Surrogate-model predictions

Crystal  Case  Method  Remark  Result
4H-silicon carbide  oxygen-manganese pair (O_C–Mn_i)  ML-estimated HSE06  -  binding energy Eb (neutral pair from neutral constituents, energy released on pairing) 1.75 eV
m-hafnium dioxide  bromine-lutetium pair (BrO–LuHf)  estimated HSE06  shallow levels aren't counted  (0/1-) level relative to the valence band maximum 5.36 eV
monoclinic gallia  cadmium-oxygen pair (Cd_Ga–O_i)  ML-HSE06  shallow levels aren't counted  (1-/3-) level relative to the valence band maximum 3.59 eV
diamond (carbon)  complex formed by chlorine at a substitutional site and an interstitial vanadium atom  ML-HSE06  -  binding energy Eb (neutral pair from neutral constituents, energy released on pairing) 4.79 eV